Estimates, from a fitted model

Columns: ML-estimated fundamental gap [eV]; ML-estimated enthalpy of formation from the elements [eV/at.]; ML-estimated Debye temperature [K]
InAgSnS₄ | 1.57 -0.56 230
Mg₀.₇₅Cs₀.₂₅Te | 2.77 -1.10 150
Mn₄P₂I₃ | 2.08 -0.59 180
Ge₀.₉Si₀.₁Te | 0.69 -0.20 210
R-3c Ga0.5Bi1.5O3 | 2.82 -1.43 270
Cs₀.₀₅K₂.₉₅Sb | 1.10 -0.48 170
NdAsO₃ | 3.58 -2.72 360
Ba₂AsSb₀.₂Bi₀.₈Se₅ | 1.22 -1.16 190
HoGd2Cl0.8I0.2O4 | 5.08 -3.65 320
CdBiHO₂ | 1.82 -0.97 200
Li0.51Zn0.1Ge1.9Ga0.49N3 | 3.46 -0.46 580
Na₁₀CoC₃O₁₂ | 3.59 -1.84 420
KAsCr₂O₉ | 2.12 -1.68 310
R-3m Bi₁.₄Sb₀.₆Te₁.₇S₁.₃ | 0.31 -0.22 180
TlInSnSe₀.₈S₃.₂ | 1.96 -0.57 170
Bi₆Hg₃S₁₀F | 1.05 -0.42 170